Machine-learning estimates, not calculations

wurtzite AlN (P63mc), Li on Al's site next to interstitial Mn / ML-HSE06 (remark: shallow levels aren't counted) / ε(+3/+2) referenced to the valence band edge 0.73 eV
bulk hexagonal BN, interstitial Cr in charge state +1 / surrogate r2SCAN / migration barrier 0.31 eV
SnO (P4/nmm), Pd migration by the interstitial mechanism, tetragonal, charge 0 / surrogate r2SCAN / diffusion barrier 0.7 eV
m-HfO2, Fe on Hf's site next to S on O's site / surrogate HSE06 (remark: shallow levels aren't counted) / +2/+1 thermodynamic level below the CBM 3.75 eV
fluorite CaF2, Co interstitial paired with a Na atom at an interstitial site / ML-estimated HSE06 / association energy for Co_i(+1) + Na_i(+1) → Co_i–Na_i(+2) -0.26 eV
rutile GeO2, In atom occupying a Ge site next to La substituting for Ge / ML-HSE06 (remark: shallow levels aren't counted) / transition level for 0/-1 relative to the VBM 0.9 eV
2H-WSe2 (P63/mmc), substitutional Mo on the W site next to an extra Mn atom between lattice sites / ML-HSE06 / stabilization energy of the pair in Mo_W(0) + Mn_i(0) → Mo_W–Mn_i(0) 0.05 eV
wurtzite ZnO, gallium replacing a zinc atom next to an extra, interstitial oxygen atom / ML-predicted HSE06 / Fermi-level-dependent binding energy at the valence band's top -0.64 eV
zinc-blende BAs, interstitial O and K substituting for B on neighbouring sites / surrogate HSE06 (remark: shallow levels aren't counted) / 0/-1 level relative to the VBM 1.1 eV
hexagonal La2O3 (P-3m1), complex of Be substituting for La and a vacancy on the La site / surrogate HSE06 / binding energy of the complex formed via Be_La(0) + v_La(0) → Be_La–v_La(0) 1.01 eV
In0.5Ga0.5As, with In and Ga in alternate (001) planes (the real alloy is mostly random), N atom occupying an As site next to Sn at an In site / ML-estimated HSE06 / binding energy (positive if they attract) (N_As(0) + Sn_In(+1) + 2 e⁻ → N_As–Sn_In(-1)) -0.01 eV
Cu2O (Pn-3m), migration of interstitial arsenic, cuprite, charge +5 / estimated r2SCAN / migration barrier 1.21 eV
β-Ga2O3, Cl interstitial next to a H_i interstitial / estimated HSE06 (remark: shallow levels aren't counted) / thermodynamic +1/0 level above the valence band 2.94 eV
m-ZrO2, vacancy of Zr next to interstitial Cu / ML-estimated HSE06 (remark: shallow levels aren't counted) / ε(-1/-2) referenced to the valence band edge 1.8 eV
4H-SiC, As substituting for C next to B replacing a C atom / ML-estimated HSE06 / neutral-state association energy 3.07 eV
α-Al2O3 (R-3c), 1NN complex of Mg substituting for Al with I occupying one O site / ML-predicted HSE06 / binding energy (positive if they attract) (I_O(+2) + Mg_Al(0) → I_O–Mg_Al(+2)) 1.87 eV